A fitted model's guesses (not first-principles results).

ML-r2SCAN with HSE06's shift run on melt-quenched amorphous Sc4Te44Se52 (remark: a learned potential made the glass; this method failed a lab check) finished: estimated optical gap E_opt from Tauc extrapolation = 0.8 eV
ML-r2SCAN with HSE06's shift run on melt-quenched amorphous (Y2O3)0.646(Ta2O5)0.124(HfO2)0.23 (remark: a learned potential made the glass; this method failed a lab check) finished: estimated optical gap E_opt from Tauc extrapolation = 5.2 eV
ML-r2SCAN with HSE06's shift run on melt-quenched amorphous Si0.79B0.11Ca0.1O1.507N0.225 (remark: a learned potential made the glass; this method failed a lab check) finished: estimated optical gap E_opt from Tauc extrapolation = 6.1 eV
ML-r2SCAN with HSE06's shift run on melt-quenched amorphous (In2O3)0.297(Al2O3)0.266(SiO2)0.438 (remark: a learned potential made the glass; this method failed a lab check) finished: estimated optical gap E_opt from Tauc extrapolation = 3.7 eV
ML-r2SCAN with HSE06's shift run on amorphous W oxide (remark: a learned potential made the glass; this method failed a lab check) finished: estimated optical gap E_opt from Tauc extrapolation = 3.9 eV
ML-r2SCAN with HSE06's shift run on melt-quenched amorphous Mg36Nb10S54 (remark: a learned potential made the glass; this method failed a lab check) finished: estimated optical gap E_opt from Tauc extrapolation = 2.7 eV
ML-r2SCAN with HSE06's shift run on melt-quenched amorphous (TeO2)0.45(GeO2)0.34(TiO2)0.18(SiO2)0.03 (remark: a learned potential made the glass; this method failed a lab check) finished: estimated optical gap E_opt from Tauc extrapolation = 3.9 eV
ML-r2SCAN with HSE06's shift run on amorphous As9Ti4S87 (remark: a learned potential made the glass; this method failed a lab check) finished: estimated optical gap E_opt from Tauc extrapolation = 2.1 eV
ML-r2SCAN with HSE06's shift run on melt-quenched amorphous (SiO2)0.479(TiO2)0.457(P2O5)0.064 (remark: a learned potential made the glass; this method failed a lab check) finished: estimated optical gap E_opt from Tauc extrapolation = 4.5 eV
ML-r2SCAN with HSE06's shift run on melt-quenched amorphous (Al2O3)0.477(Nb2O5)0.358(MgO)0.165 (remark: a learned potential made the glass; this method failed a lab check) finished: estimated optical gap E_opt from Tauc extrapolation = 4.4 eV
ML-r2SCAN with HSE06's shift run on melt-quenched amorphous (Al2O3)0.705(La2O3)0.2(HfO2)0.095 (remark: a learned potential made the glass; this method failed a lab check) finished: estimated optical gap E_opt from Tauc extrapolation = 6.1 eV
ML-r2SCAN with HSE06's shift run on amorphous Al44Ca41Si15 oxide (remark: a learned potential made the glass; this method failed a lab check) finished: estimated optical gap E_opt from Tauc extrapolation = 5.7 eV
ML-r2SCAN with HSE06's shift run on melt-quenched amorphous (Al2O3)0.307(SiO2)0.549(BaO)0.144 (remark: a learned potential made the glass; this method failed a lab check) finished: estimated optical gap E_opt from Tauc extrapolation = 6.3 eV
ML-r2SCAN with HSE06's shift run on amorphous Si47Zr35Ca10B8 oxide (remark: a learned potential made the glass; this method failed a lab check) finished: estimated optical gap E_opt from Tauc extrapolation = 5.7 eV
ML-r2SCAN with HSE06's shift run on amorphous Ta12Sb5S60Te23 (remark: a learned potential made the glass; this method failed a lab check) finished: estimated optical gap E_opt from Tauc extrapolation = 1.1 eV
ML-r2SCAN with HSE06's shift run on melt-quenched amorphous Ge30Si41Se29 (remark: a learned potential made the glass; this method failed a lab check) finished: estimated optical gap E_opt from Tauc extrapolation = 1.1 eV